compound	symmetry	theory	elastic shear modulus [GPa]
La3Ba5Sb6	P2_1, No. 4	ML-r2SCAN+rVV10	20.2
RhLaO3	Ibca, No. 73	ML-DFT-r2SCAN	50
Tm2Te4SO14	P-1, No. 2	ML-DFT-r2SCAN	30.5
ZnRhTa	P6_3/mmc, No. 194	ML-DFT-r2SCAN	61
MoMgGdNaO6	P2_1, No. 4	ML-r2SCAN+U	75
Au2Al10Mg2LaBa	C2, No. 5	ML-DFT-r2SCAN	44.8
Bi6ZnO7(AsO4)2	P-42m	ML-DFT-r2SCAN	30.1
Mg4Co3Sn4Ir	P6/mmm	ML-DFT-r2SCAN	45.8